| compound | theory | remark | ε(0) |
|---|---|---|---|
| amorphous Hf64P36 oxynitride with 24% N | ML-r2SCAN | a learned potential made the glass | 13.9 |
| amorphous (La$_{2}$O$_{3}$)$_{0.696}$(B$_{2}$O$_{3}$)$_{0.265}$(GeO$_{2}$)$_{0.039}$ | ML-r2SCAN | a learned potential made the glass | 20.7 |
| amorphous Zr95Ta5 oxynitride with 29% N | ML-r2SCAN | a learned potential made the glass | 27.9 |
| amorphous Si$_{0.79}$B$_{0.21}$O$_{0.908}$N$_{0.658}$ | ML-r2SCAN | a learned potential made the glass | 5.25 |